To the reader: each result here is what a machine-learned model estimates the named functional would give, not a calculation or measurement. Some random noise has been added.

In the case of platinum(111) bonded to PtCoO2(01-12) with an amount of F equivalent to 0.73 ML in between (remark: not checked against measurements), the relaxed adhesion energy (work per area to split the interface, minimized over which surface keeps the impurity) from ML-r2SCAN meta-GGA is 1.5 J/m2.
If ML-r²SCAN+rVV10 is used for a layer of titanium nitride (001) on a substrate of Ti-terminated titanium silicon carbide (0001) with an amount of C equivalent to 1/4 ML sandwiched between them (remark: this method has passed no lab check, and failed one on pairs that react), the resulting relaxed work of adhesion is 2.09 J/m2.
When the sulfur-titanium pair (S_i–Ti_i) in bromellite (BeO) is treated with ML-HSE06 hybrid DFT, the Eb (energy released on pairing) for neutral defects is 5.1 eV.
For silver(001) on tin dioxide (110) with 3.5e14 S atoms per square centimetre trapped beneath the film (remark: this method failed a lab check: a work of adhesion's change between two substrates), we find the ML-r²SCAN+rVV10 work of separation (relaxed, with the impurity staying on whichever surface gives the lower energy) to be about 1.2 J/m2.
The ML-HSE06 hybrid DFT value of the Eb (neutral pair from neutral constituents, positive if bound) for the Au–Sb complex (Au_{i}–Sb_{P}) in InP is 0.21 eV.
Next is the Co_i defect added to a vacancy whose nearest neighbours include four Te in diamond cubic Si (Fd-3m), where ML-HSE06 hybrid DFT puts the capture energy (drop in energy on adding one neutral interstitial to the neutral cluster) at about 0.6 eV.
Property: segregation energy per atom (most stable interface position minus a position inside the semiconductor); system: substitutional As on the Si site at the interface that silicon(100) forms with palladium (remark: an idealized interface); ML-r2SCAN meta-GGA value: -0.6 eV.
Evaluating the segregation energy (negative when the best interface site is more stable than a site inside the semiconductor) for the S-on-Si substitution located at the silicon(110)/vanadium boundary (remark: an idealized interface) with ML-r2SCAN meta-GGA gives -2.41 eV.
Checked the ML-HSE06 hybrid DFT defect-pair binding energy (all species neutral, positive for attraction) for F at a site normally held by S adjacent to a single Cr adatom in tungsten disulfide monolayer and got 2.98 eV.
Question: For an extra Cu atom between lattice sites held at a complex of one vacancy and four In on adjoining lattice sites in diamond-cubic Ge (Fd-3m) (remark: all defects neutral), what is the incremental interstitial binding energy in ML-HSE06 hybrid DFT? Answer: 1.56 eV.
For a lithium–zirconium defect pair (Li_Si–Zr_i) in zinc-blende SiGe (ordered alloy phase), the ML-HSE06 hybrid DFT complex binding energy (neutral defects, energy cost of separating the pair) is about 2.7 eV.
System: the scandium(0001)-on-B-terminated zirconium diboride (0001) interface carrying 1.6 atoms of C per square nanometre (remark: not checked against measurements); functional: ML-r2SCAN meta-GGA; relaxed work of separation (impurity left on the energetically preferred surface): about 5.6 J/m2.
According to ML-HSE06 hybrid DFT, the pairing energy (neutral defects, > 0 is attractive) for Al on Ge's site next to interstitial Ta in diamond-cubic Ge (Fd-3m) equals 1.9 eV.
